formula  symmetry  theory  remark  result
amorphous Si14Sb64Te22 (at.%)  -  ML-r2SCAN+rVV10  a learned potential made the glass  material density 5.64 g/cm^3
Ba4Ca2Ta3Tl3Se6O12  P-1  ML-r2SCAN+U  without LO-TO splitting  highest-frequency Γ mode without LO–TO splitting 883 cm^-1
amorphous SiO2–MgO–TiO2 (49 mol% SiO2, 33 mol% MgO, 18 mol% TiO2)  -  ML-DFT-HSE06  a learned potential made the glass  predicted Eg (with band tails) 4.49 eV
tetragonal La2BiO2 (103)/rhombohedral MgPSe3 (0001)  -  ML-r2SCAN+rVV10  this method failed a lab check  W_sep 0.48 J/m2
RbTa4AlO12  Cm  ML-DFT-r2SCAN  -  predicted bandgap 3.63 eV
Ni5Ag4Al  P4/mmm  ML-DFT-r2SCAN  -  formation energy per atom 0.02 eV per atom
NbZn2Si5P3Ir2  I-43m  ML-DFT-HSE06  -  electronic contribution to the dielectric constant 20.0
CaCu2Ga  P63/mmc  ML-DFT-r2SCAN  -  shear modulus 33.1 GPa
Cu (111) contact to single-layer MoSi2N4  -  ML-r2SCAN+rVV10  -  work of adhesion W_adh for rigid separation 0.44 J/m2
amorphous SiO2–Al2O3–Y2O3 (82.4 mol% SiO2, 14.7 mol% Al2O3, 2.9 mol% Y2O3)  -  ML-DFT-r2SCAN  a learned potential made the glass  predicted Eg (with band tails) 4.78 eV
Sc3Cu gate electrode on ZrO2  -  ML-DFT-r2SCAN  a learned potential made the glass  work of adhesion Wad for rigid separation 4.75 J/m2
single-layer MoSe2–Er0.9Hf0.1O1.13N0.28 interface  -  ML-r2SCAN with hybrid band edges  a learned potential made the glass; this method failed a lab check; 4f levels left out  ΔEc (insulator relative to the semiconductor) 2.60 eV
CaTa2Cu15Si9Pd3  R3m  ML-DFT-r2SCAN  -  bulk elastic modulus 153 GPa
Al0.0625Ga0.9375As0.4375Sb0.5625/AlSb heterojunction (substrate: GaAs(001))  -  ML-HSE06 + spin-orbit coupling  this method failed a lab check  ΔEv (first layer relative to the second layer) 0.01 eV
Sr3SeO6  Cc  ML-DFT-HSE06  -  formation energy per atom -2.11 eV per atom
LiV2PtWN3  Pnnm  ML-DFT-HSE06  -  predicted bandgap 0.00 eV